an ML model of the study of adsorption in HSE06 (starting from r2SCAN's structures) gives a (010)-oriented Ti₂Hg₃Ga₄ surface [Cmce] an adsorption energy of F by HSE06 of 0.10 eV.